Estimates, from a fitted model

compound | ML-estimated polycrystalline bulk modulus [GPa]
ZnSi0.85Sn0.15P2 = 91
Os4P2Sc = 270
BiSb = 37.0
cerium manganese antimonide (Ce4Mn2Sb5) = 59
Gd3Co1.18Ni0.82 intermetallic = 52
Ga2HgO4 = 160
Al4C4Ge = 167
bismuth barium zinc oxide (BiBaZn4O7) = 103